Machine-learning estimates, not calculations

Fm-3m TiN(100) on I4/mmm La2BiO2(101) / ML-predicted r2SCAN+rVV10 / work of separation 0.78 J/m2
AlInN$_2$(100) (Pmc2$_1$) [wurtzite (11-20)]/LaScO$_3$(001) (Pnma) stack / ML-predicted r2SCAN+rVV10 / work of separation 2.52 J/m2
Fm-3m Rh(100) on P63/mmc Ti(10-10) / ML-predicted r2SCAN+rVV10 / work of separation 6.27 J/m2
Cr$_2$AlC(0001) (P6$_3$/mmc)/MgF$_2$(110) (P4$_2$/mnm) stack / ML-predicted r2SCAN+rVV10 (remark: this method failed a lab check: work of separation) / work of separation 0.71 J/m2
BiInO$_3$(100) (Pna2$_1$)/SiO$_2$(10$\bar{1}$1) (P3$_2$21) stack / ML-predicted r2SCAN+rVV10 / work of separation 1.86 J/m2
Cu$_2$SnTe$_3$(010) (Imm2)/Ti$_2$C(110) (Fd$\bar{3}$m) stack / ML-predicted r2SCAN+rVV10 / work of separation 3.17 J/m2
CoAl(110) on PdCoO2(01−12) (delafossite structure) / ML-predicted r2SCAN+rVV10 (remark: this method has passed no lab check, and failed one on pairs that react) / work of separation 2.67 J/m2
Na₂Se(111) grown on Ag₂BaSnSe₄(010) / ML-predicted r2SCAN+rVV10 / work of separation 0.22 J/m2
Na(110) (Im$\bar{3}$m)/Zr$_5$Te$_6$(11$\bar{2}$0) (P$\bar{3}$m1) stack / ML-predicted r2SCAN+rVV10 / work of separation 0.86 J/m2
Rh(111) (Fm$\bar{3}$m)/ZnCl$_2$(110) (Pna2$_1$) stack / ML-predicted r2SCAN+rVV10 (remark: this method failed a lab check: work of separation) / work of separation 0.86 J/m2
ScGe(111) (Cmcm)/PdTe(10$\bar{1}$1) (P6$_3$/mmc) stack / ML-predicted r2SCAN+rVV10 / work of separation 1.57 J/m2
ScPt(110) (Pm$\bar{3}$m)/TaP(103) (I4$_1$md) stack / ML-predicted r2SCAN+rVV10 / work of separation 2.42 J/m2
HfSiO$_4$(110) (I4$_1$/amd)/Sr$_2$TiO$_4$(110) (I4/mmm) stack / ML-predicted r2SCAN+rVV10 / work of separation 1.72 J/m2
NdSb(100) (Fm$\bar{3}$m)/Ag(110) (Fm$\bar{3}$m) stack / ML-predicted r2SCAN+rVV10 / work of separation 1.22 J/m2
film of Ca(001) on IrSi(011) / ML-predicted r2SCAN+rVV10 (remark: this method has passed no lab check, and failed one on pairs that react) / work of separation 2.56 J/m2
NbIr$_3$(100) (Pm$\bar{3}$m)/TiN(100) (Fm$\bar{3}$m) stack / ML-predicted r2SCAN+rVV10 / work of separation 2.93 J/m2